Machine-learning estimates, not calculations

ML-HSE06 run on monoclinic HfO2, F_i-N_i complex finished: defect-pair binding energy for F_i(0) + N_i(+2) → F_i–N_i(+2) = 1.42 eV
ML-HSE06 run on sinoite (Si2N2O), Al occupying one Si site directly beside Be substituting for Si finished: binding energy (positive if they attract) (Al_Si(-1) + Be_Si(0) → Al_Si–Be_Si(-1)) = 0.63 eV
surrogate HSE06 run on silicon, Ag_Si-Ge_Si pair finished: energy gain upon Ag_Si(-1) + Ge_Si(0) → Ag_Si–Ge_Si(-1) = 0.11 eV
ML-HSE06 run on zinc-blende InP in F-43m, As on In's site next to Ta on In's site finished: complex binding energy for total charge +2 = 0.34 eV